Machine-learning estimates, not calculations

| compound | system | method | result |
|---|---|---|---|
| β-Ga2O3 | complex of F at a site normally held by O and the F interstitial at nearest-neighbour separation | ML-estimated HSE06 | energy released by the reaction F_O(+1) + F_i(+1) → F_O–F_i(+2) -0.02 eV |
| quartz-type GeO2 | Br at a site normally held by O and one Sc atom in place of a host Ge atom side by side | estimated HSE06 | binding energy evaluated at mid-gap 1.34 eV |